## Ga7Zn3 (C2/m)
ML-DFT-r2SCAN results
enthalpy of formation: 0.1 eV/atom

## AgCuGaBS4 (I41md)
ML-DFT-HSE06 results
enthalpy of formation: -0.5 eV/atom

## La3SbO6 (R-3)
ML-DFT-HSE06 results
enthalpy of formation: -2.9 eV/atom

## MgRu2O5 (C2/m)
ML-DFT-r2SCAN results
enthalpy of formation: -1.5 eV/atom

## FeCr3Ni3B3 (P63mc, hexagonal)
ML-DFT-r2SCAN results
enthalpy of formation: -0.2 eV/atom

## KSHfN (Pbcm)
ML-r2SCAN+rVV10 results
enthalpy of formation: -1.7 eV/atom

## brianite (Na2CaMg(PO4)2)
ML-DFT-r2SCAN results
enthalpy of formation: -2.8 eV/atom

## SrCr7Re2Si4NiRh (R3m, rhombohedral)
ML-DFT-r2SCAN results
enthalpy of formation: -0.2 eV/atom

## Sc8Al3In9N20 (P-62c, hexagonal)
ML-DFT-r2SCAN results
enthalpy of formation: -1.0 eV/atom

## K4Na8Pa3Nb9O36 (P1, triclinic)
ML-DFT-r2SCAN results
enthalpy of formation: -2.9 eV/atom

## BaSrC4 (Pbam, orthorhombic)
ML-DFT-HSE06 results
enthalpy of formation: 0.0 eV/atom

## SrCa3Pd4O12 (R3m, rhombohedral)
ML-r2SCAN+rVV10 results
enthalpy of formation: -1.7 eV/atom

## KAgCl4 (C2/c)
ML-r2SCAN+rVV10 results
enthalpy of formation: -1.1 eV/atom

## Mg19C2N8TeS2 (P63/mmc)
ML-DFT-r2SCAN results
enthalpy of formation: -0.8 eV/atom

## BaGa2GeSeS3 (P1, triclinic)
ML-r2SCAN+rVV10 results
enthalpy of formation: -1.1 eV/atom

## Pd3Pb3Bi4 (Cmcm, orthorhombic)
ML-r2SCAN+rVV10 results
enthalpy of formation: -0.2 eV/atom

## ZnAlPd14 (P4/mmm, tetragonal)
ML-DFT-r2SCAN results
enthalpy of formation: -0.2 eV/atom

## Ni3Pt2H (R3m, rhombohedral)
ML-DFT-r2SCAN results
enthalpy of formation: 0.0 eV/atom

## C8H14Sr2F8N2 (P21/c)
ML-r2SCAN+rVV10 results
enthalpy of formation: -1.2 eV/atom

## Sr2CaBi3PCl4O8 (P21)
ML-r2SCAN+rVV10 results
enthalpy of formation: -2.3 eV/atom

## BaCaPd4Si4 (P4/nmm, tetragonal)
ML-DFT-r2SCAN results
enthalpy of formation: -0.7 eV/atom

## Cs2NaAsCl6 (P-3m1, trigonal)
ML-r2SCAN+rVV10 results
enthalpy of formation: -1.7 eV/atom

## Al4InNi2Ag3S11 (P3, trigonal)
ML-r2SCAN+rVV10 results
enthalpy of formation: -0.8 eV/atom

## Zn2CuAs2 (P21/m)
ML-r2SCAN+rVV10 results
enthalpy of formation: -0.1 eV/atom